Learned estimates of DFT results for known or invented materials (not first-principles results)

ML-r2SCAN gives TaAlCuIr (space group Pmmm) an interband contribution to ε2 at 2 eV of 23.9.
ML-r2SCAN gives hexagonal InAu₂Ca (space group P6₃/mmc, no. 194) an interband contribution to ε2 at 2 eV of 7.1.
ML-r2SCAN predicts that orthorhombic YCaSi₃ (space group Cmcm, no. 63) has an interband contribution to ε2 at 2 eV of 12.6.
ML-r2SCAN+rVV10 gives orthorhombic RaPBr (space group Cmcm, no. 63) an interband contribution to ε2 at 2 eV of 0.622.
ML-r2SCAN gives hexagonal NdLiGe (space group P6̄2m, no. 189) an interband contribution to ε2 at 2 eV of 21.7.
ML-r2SCAN predicts that orthorhombic RuZrSc₂ (space group Imm2, no. 44) has an interband contribution to ε2 at 2 eV of 20.2.
ML-r2SCAN predicts that orthorhombic Zn₄PdBa (space group Pmma, no. 51) has an interband contribution to ε2 at 2 eV of 12.2.
ML-r2SCAN gives orthorhombic Rh₆MgGa₅ (space group Immm, no. 71) an interband contribution to ε2 at 2 eV of 16.5.
ML-r2SCAN+rVV10 gives Li3Ag3Te8As2 (space group Pbam) an interband contribution to ε2 at 2 eV of 6.9.
ML-r2SCAN gives hexagonal Ti₂Al₃AgY₃ (space group P6̄2m, no. 189) an interband contribution to ε2 at 2 eV of 20.9.
ML-r2SCAN gives cubic AuAlCoTa (space group F4̄3m, no. 216) an interband contribution to ε2 at 2 eV of 20.7.
ML-r2SCAN gives tetragonal Be₁₆V₃Zn₄ (space group P4/mmm, no. 123) an interband contribution to ε2 at 2 eV of 22.1.
ML-r2SCAN predicts that Zr9FeGe2B4Mo8 (space group P3m1) has an interband contribution to ε2 at 2 eV of 25.7.
ML-r2SCAN gives Ca2CuSi2Ir4Pt7 (space group P3m1) an interband contribution to ε2 at 2 eV of 22.1.
ML-r2SCAN gives tetragonal Ni₃Lu (space group P4̄m2, no. 115) an interband contribution to ε2 at 2 eV of 24.2.
ML-r2SCAN gives rhombohedral Al₂GaSb (space group R3m, no. 160) an interband contribution to ε2 at 2 eV of 30.6.